Output of a DFT surrogate for real and hypothetical materials (not first-principles results).

Within ML-r²SCAN, Ag₅SbPt₅Rh₂Au (space group P3̄m1) is found to have a Pugh's ratio B/G of 3.69.

Within ML-r²SCAN, Ca₅Ga₂Sb (space group I4/mcm) is found to have a Pugh's ratio B/G of 1.50.

Within ML-r²SCAN+rVV10, BaCuIn (space group P6₃/mmc) is found to have a Pugh's ratio B/G of 3.26.

C10H4Ca2 (space group P21/c) was studied in ML-r²SCAN+rVV10, where its Pugh's ratio B/G equals 1.83.

FeOsSi₂ (space group P2₁) was studied in ML-r²SCAN, where its Pugh's ratio B/G equals 2.04.

Within ML-r²SCAN, Nb₉Fe₂Ni₂Ir₉ (space group I4/mmm) is found to have a Pugh's ratio B/G of 2.67.

Within ML-r²SCAN, Nb6O (space group C2/m) is found to have a Pugh's ratio B/G of 2.99.

Within ML-r²SCAN, YPt₃Ga₄ (space group P4/mmm) is found to have a Pugh's ratio B/G of 6.14.

Within ML-r²SCAN, La₃TaIn₂O₁₀ (space group P1̄) is found to have a Pugh's ratio B/G of 2.37.

Th₇Fe₄₉Re₈ (space group Fm3̄m) was studied in ML-r²SCAN, where its Pugh's ratio B/G equals 2.42.

Within ML-r²SCAN+rVV10, SrMn₃Te₄ (space group Pm) is found to have a Pugh's ratio B/G of 2.60.

Within ML-r²SCAN, Y₂NSbC (space group P4/mmm) is found to have a Pugh's ratio B/G of 1.93.

Within ML-r²SCAN, Zr₃Gd₂In₃ (space group P6̄2m) is found to have a Pugh's ratio B/G of 1.91.

Within ML-r²SCAN, FeC₄N₆ (space group Pnnm) is found to have a Pugh's ratio B/G of 1.79.

Within ML-r²SCAN, ScNi₃B₄ (space group Pmm2) is found to have a Pugh's ratio B/G of 1.87.

Li₃TaO₄ (space group I4̄3m) was studied in ML-r²SCAN, where its Pugh's ratio B/G equals 1.50.

Ca₂Ir₂GaAl₃ (space group Cm) was studied in ML-r²SCAN, where its Pugh's ratio B/G equals 1.66.

AlRh₂Pt (space group P4/mmm) was studied in ML-r²SCAN, where its Pugh's ratio B/G equals 2.09.

FeGa₂TeS₃ (space group P1) was studied in ML-r²SCAN, where its Pugh's ratio B/G equals 1.79.

Within ML-r²SCAN, LaMgZn₂Al (space group I4̄m2) is found to have a Pugh's ratio B/G of 1.47.

Within ML-r²SCAN, Ca₂Zn₃Al (space group Cm) is found to have a Pugh's ratio B/G of 1.52.

Within ML-r²SCAN+rVV10, BiLaTe₃ (space group R3m) is found to have a Pugh's ratio B/G of 1.80.

SbSe₂ (space group C2/m) was studied in ML-r²SCAN+rVV10, where its Pugh's ratio B/G equals 2.08.

Within ML-r²SCAN, HfZrTiPd (space group Imm2) is found to have a Pugh's ratio B/G of 2.67.

Within ML-r²SCAN, YRuGaSb₃ (space group Cmce) is found to have a Pugh's ratio B/G of 2.17.

Within ML-r²SCAN, YbTi₁₅B₂ (space group P6₃/mmc) is found to have a Pugh's ratio B/G of 2.03.

Zr₂Ge₂Bi (space group Cmmm) was studied in ML-r²SCAN+rVV10, where its Pugh's ratio B/G equals 2.44.

Ca₄CoCu₂Mn (space group R3̄m) was studied in ML-r²SCAN, where its Pugh's ratio B/G equals 1.83.

Within ML-r²SCAN+rVV10, Y₄AsTe₂S (space group P2/m) is found to have a Pugh's ratio B/G of 1.65.

AgIr(PO4)2 (space group P1) was studied in ML-r²SCAN, where its Pugh's ratio B/G equals 1.85.

LaYGeRuC (space group Pmmm) was studied in ML-r²SCAN, where its Pugh's ratio B/G equals 2.43.

Within ML-r²SCAN, Ca₃Zr₄Zn₃Ni₂ (space group R3m) is found to have a Pugh's ratio B/G of 2.10.